Sr6LaRh(BO3)6 [C2/c, no. 15], iodine substituting for oxygen (I_O), Δμ at the growth limit of lowest defect ΔH_f
functional: ML-r²SCAN with HSE06 band edges
remark: further charges may be stable
formation energy (E_F = E_g/2): 3.53 eV

Sr2PO3N [Pnma, no. 62], lanthanum substituting for strontium (La_Sr), Δμ at the growth limit of lowest defect ΔH_f
functional: ML-r²SCAN with HSE06 band edges
remark: further charges may be stable
formation energy (E_F = E_g/2): 0.21 eV

Be2GeSiN4 [Pc], Ge vacancy, in the growth that favours it most
functional: ML-r²SCAN with HSE06 band edges
remark: further charges may be stable
formation energy (E_F = E_g/2): 6.75 eV

AgBiSe2 (silver bismuth diselenide) [R-3m, no. 166], bismuth antisite on the selenium site (Bi_Se), Δμ at the growth limit of lowest defect ΔH_f
functional: ML-r²SCAN with HSE06 band edges
remark: further charges may be stable
formation energy (E_F = E_g/2): 1.52 eV

Sr4Ta2O9 [P6_3/m, no. 176], technetium substituting for tantalum (Tc_Ta), Δμ at the growth limit of lowest defect ΔH_f
functional: ML-r²SCAN with HSE06 band edges
remark: further charges may be stable
formation energy (E_F = E_g/2): 0.43 eV

LiGaSi2N4 [I-4, no. 82], aluminum substituting for silicon (Al_Si)
functional: an ML model of the study of a defect (r²SCAN, against HSE06's band edges, with one trapped carrier's self-interaction removed)
remark: further charges may be stable
energy of formation of the defect with the Fermi energy at the gap centre, in the growth limit that favours it: 0.95 eV

SrZr2F10 [C2/c, no. 15], fluorine monovacancy (V_F), Δμ at the growth limit of lowest defect ΔH_f
functional: ML-r²SCAN with HSE06 band edges
remark: further charges may be stable
formation energy (E_F = E_g/2): -1.89 eV

K2Na2HgAs2 [R-3m], Sr on K's site, in the growth that favours it most
functional: ML-r²SCAN+rVV10 with HSE06 band edges
remark: further charges may be stable
formation energy (E_F = E_g/2): 0.14 eV

BiInSe3 [Pnma], F on Se's site, in the growth that favours it most
functional: ML-r²SCAN+rVV10 with HSE06 band edges
remark: further charges may be stable
formation energy (E_F = E_g/2): 0.24 eV

Mg2Sn2As3P [C2, no. 5], neodymium substituting for magnesium (Nd_Mg), Δμ at the growth limit of lowest defect ΔH_f
functional: ML-r²SCAN+rVV10 with HSE06 band edges
remark: further charges may be stable
formation energy (E_F = E_g/2): 1.83 eV

AgMgGaTe3 [Cm], Ag vacancy, in the growth that favours it most
functional: ML-r²SCAN+rVV10 with HSE06 band edges
remark: further charges may be stable
formation energy (E_F = E_g/2): 0.07 eV

ordered Hg0.25Cd0.75S [P-43m, no. 215], copper substituting for cadmium (Cu_Cd)
functional: an ML model of the study of a defect (r²SCAN+rVV10, against HSE06's band edges)
remark: further charges may be stable
energy of formation of the defect with the Fermi energy at the gap centre, in the growth limit that favours it: 0.58 eV

Ca2SnO4 (dicalcium stannate) [Cmce, no. 64], iron substituting for tin (Fe_Sn), Δμ at the growth limit of lowest defect ΔH_f
functional: ML-r²SCAN with HSE06 band edges
remark: further charges may be stable
formation energy (E_F = E_g/2): 0.44 eV

Sr3WO6 (tristrontium tungstate) [R-3, no. 148], tungsten antisite on the strontium site (W_Sr), Δμ at the growth limit of lowest defect ΔH_f
functional: ML-r²SCAN with HSE06 band edges
remark: further charges may be stable
formation energy (E_F = E_g/2): -0.06 eV

NaCuZrS3 [Cmcm, no. 63], copper antisite on the sodium site (Cu_Na), Δμ at the growth limit of lowest defect ΔH_f
functional: ML-r²SCAN with HSE06 band edges
remark: further charges may be stable
formation energy (E_F = E_g/2): 0.62 eV

AlNbO4 (aluminum orthoniobate) [C2/m, no. 12], lithium in an interstitial position (Li_i), Δμ at the growth limit of lowest defect ΔH_f
functional: ML-r²SCAN with HSE06 band edges
remark: further charges may be stable
formation energy (E_F = E_g/2): -0.63 eV

Ba3In2P4 [C2/c, no. 15], phosphorus monovacancy (V_P), Δμ at the growth limit of lowest defect ΔH_f
functional: ML-r²SCAN+rVV10 with HSE06 band edges
remark: further charges may be stable
formation energy (E_F = E_g/2): 1.32 eV

La2(SeO3)3 (lanthanum(III) selenite) [Pnma, no. 62], nitrogen in an interstitial position (N_i), Δμ at the growth limit of lowest defect ΔH_f
functional: ML-r²SCAN with HSE06 band edges
remark: further charges may be stable
formation energy (E_F = E_g/2): 4.01 eV

AgGaO2 (silver gallate) [I-42d, no. 122], strontium substituting for silver (Sr_Ag), Δμ at the growth limit of lowest defect ΔH_f
functional: ML-r²SCAN with HSE06 band edges
remark: further charges may be stable
formation energy (E_F = E_g/2): 0.44 eV

LaAlO3 (lanthanum aluminium oxide) [Pnma, no. 62], palladium substituting for oxygen (Pd_O), Δμ at the growth limit of lowest defect ΔH_f
functional: ML-r²SCAN with HSE06 band edges
remark: further charges may be stable
formation energy (E_F = E_g/2): 4.88 eV

ordered Ga0.75Al0.25N [Pm, no. 6], magnesium substituting for aluminum (Mg_Al)
functional: an ML model of the study of a defect (r²SCAN, against HSE06's band edges, with one trapped carrier's self-interaction removed)
remark: further charges may be stable
energy of formation of the defect with the Fermi energy at the gap centre, in the growth limit that favours it: 0.70 eV

In2HfI6 [P2_1/c, no. 14], fluorine substituting for iodine (F_I)
functional: an ML model of the study of a defect (r²SCAN+rVV10, against HSE06's band edges, with one trapped carrier's self-interaction removed)
remark: further charges may be stable
energy of formation of the defect with the Fermi energy at the gap centre, in the growth limit that favours it: 0.88 eV

BePo (beryllium polonide) [F-43m, no. 216], copper in an interstitial position (Cu_i)
functional: an ML model of the study of a defect (r²SCAN+rVV10, against HSE06's band edges)
remark: further charges may be stable
energy of formation of the defect with the Fermi energy at the gap centre, in the growth limit that favours it: 1.94 eV

ordered Ga0.5Al0.5As [P-4m2, no. 115], arsenic interstitial (As_i), Δμ at the growth limit of lowest defect ΔH_f
functional: ML-r²SCAN+rVV10 with HSE06 band edges
remark: further charges may be stable
formation energy (E_F = E_g/2): 3.43 eV